Estimates, from a fitted model

Table. ML-estimated Debye temperature [K].
cubic Ni13Ce (Fm-3c), 402
MoMnI, 188
Fm-3m LuAlZn2, 316
Ni4Sb1.32Sn10.68, 247
cubic ZnFe2S4 (Fd-3m), 355
OGa2Co, 364
SbSeI4Cl9, 118
PtIn4Bi, 168
Rb0.3Tl0.7Bi2, 104
CuPb2S3, 180
Ag0.85Ni0.15, 246
Mo0.85Re0.15, 432
cubic Li3CdB (Pm-3m), 358
Ni0.05Zr0.97Dy0.03Te3, 184
CoGaGe, 397
Pb7Pd12Rb2, 172
NiCsAsO4, 290
MnRh3Te, 254
LiYGa3.95In0.05, 360
La0.784Y0.196Sb0.81Te1.21, 223
cubic Fe3Li2B (P4_332), 428
Y0.32Er0.48La0.274Al0.926, 282
orthorhombic NiFe2Ge2 (Pmma), 379
Ti3Zn0.11Ga0.89, 431